Values estimated by a neural network for known or invented materials

Task: estimate the ML-r2SCAN+rVV10 result for Ba2As7Br in P21/m (at 300 K).
Answer: isotopically pure lattice thermal conductivity 0.7 W/mK

Task: estimate the ML-r²SCAN result for orthorhombic ScGaO₃ in No. 33 (temperature: 300 K).
Answer: isotopically pure lattice thermal conductivity 3 W/mK

Task: estimate the ML-r²SCAN result for KNa2GaO3 in Pnma (at 300 K).
Answer: isotopically pure lattice thermal conductivity 1.6 W/mK

Q: What does ML-r²SCAN give for MgFeS2 in I-42d (at 300 K)?
A: The isotopically pure lattice thermal conductivity is 15 W/mK.

Q: What does ML-r²SCAN give for triclinic AgCu(SO₄)₂ in No. 2 (temperature: 300 K)?
A: The isotopically pure lattice thermal conductivity is 2.1 W/mK.

Q: What does ML-r2SCAN+rVV10 give for ScAgPo2 in P-3m1 (at 300 K)?
A: The isotopically pure lattice thermal conductivity is 0.9 W/mK.

Task: estimate the ML-r2SCAN+U result for rhombohedral GdCrCl₃F₃ in No. 167 (temperature: 300 K).
Answer: isotopically pure lattice thermal conductivity 2.0 W/mK

Task: estimate the ML-r2SCAN+U result for triclinic Ti₂VCr₂SiP₃O₁₈ in No. 2 (temperature: 300 K).
Answer: isotopically pure lattice thermal conductivity 7 W/mK

Q: What does ML-r²SCAN give for monoclinic GeScO₄ in No. 13?
A: The mean κ_lat at 300 K with no phonon–isotope scattering (r2SCAN phonon BTE) is 10 W/mK.

Task: estimate the ML-r2SCAN+rVV10 result for orthorhombic SrDyCuSe₃ in No. 62 (temperature: 300 K).
Answer: isotopically pure lattice thermal conductivity 1.8 W/mK

Task: estimate the ML-r²SCAN result for La2GaScO6 in P21/c (at 300 K).
Answer: isotopically pure lattice thermal conductivity 5 W/mK

Task: estimate the ML-r²SCAN result for triclinic ordered Rb₀.₅Na₃.₅FeN₂ in No. 2 (temperature: 300 K).
Answer: isotopically pure lattice thermal conductivity 1.5 W/mK

Task: estimate the ML-r²SCAN result for Cu2ZnF8 in P21/c (at 300 K).
Answer: isotopically pure lattice thermal conductivity 1.7 W/mK

Task: estimate the ML-r²SCAN result for cubic Ce₃Sb₄ in No. 220 (temperature: 300).
Answer: mean κ_lat at 300 K with no phonon–isotope scattering (r2SCAN phonon BTE) 2.6 W/mK

Task: estimate the ML-r2SCAN+rVV10 result for tetragonal Ti₂Co₂SnTe in No. 122 (temperature: 300 K).
Answer: isotopically pure lattice thermal conductivity 19 W/mK

Task: estimate the ML-r²SCAN result for SrOsO3 in P1 (at 300 K).
Answer: isotopically pure lattice thermal conductivity 4 W/mK

Q: What does ML-r²SCAN give for Er3RhS6 in Pnnm (at 300 K)?
A: The isotopically pure lattice thermal conductivity is 2.5 W/mK.

Task: estimate the ML-r²SCAN result for triclinic CsNaSbClF₆ in No. 2 (temperature: 300 K).
Answer: isotopically pure lattice thermal conductivity 0.5 W/mK

Task: estimate the ML-r²SCAN result for orthorhombic Dy₂TeS₂ in No. 71 (temperature: 300 K).
Answer: isotopically pure lattice thermal conductivity 4 W/mK

Q: What does ML-r²SCAN give for SrZrHf2O7 in C2 (at 300 K)?
A: The isotopically pure lattice thermal conductivity is 2.2 W/mK.

Q: What does ML-r²SCAN give for Ag2CdThS4 in Cm (at 300 K)?
A: The isotopically pure lattice thermal conductivity is 0.7 W/mK.

Q: What does ML-r²SCAN give for monoclinic Sr₃Ga₂AsP₃O₁₆ in No. 3 (temperature: 300 K)?
A: The isotopically pure lattice thermal conductivity is 1.3 W/mK.

Q: What does ML-r2SCAN+rVV10 give for tetragonal BaMg₂Bi₂ in No. 139 (temperature: 300)?
A: The mean κ_lat at 300 K with no phonon–isotope scattering (r2SCAN phonon BTE) is 1.9 W/mK.

Task: estimate the ML-r²SCAN result for monoclinic Mg₃AlN₃ in No. 14.
Answer: mean κ_lat at 300 K with no phonon–isotope scattering (r2SCAN phonon BTE) 7 W/mK